Estimated by a model fitted to DFT

- Pm-3m SrHg(100) on Pnma LaAsTe(101): ML-r²SCAN+rVV10 (remark: this method failed a lab check: work of separation) interfacial work of separation 1.1 J/m2
- P21/c Co2Al9(001) on P63/mmc V2GaC(0001): ML-r²SCAN+rVV10 interfacial work of separation 4.3 J/m2
- P41212 Ti5Si4(001) on F-43m CdTe(100): ML-r²SCAN+rVV10 (remark: this method failed a lab check: work of separation) interfacial work of separation 1.6 J/m2
- Pb(111) on LaOBr(001) (matlockite structure): ML-r²SCAN+rVV10 (remark: this method failed a lab check: a work of adhesion's change between two substrates) interfacial work of separation 0.3 J/m2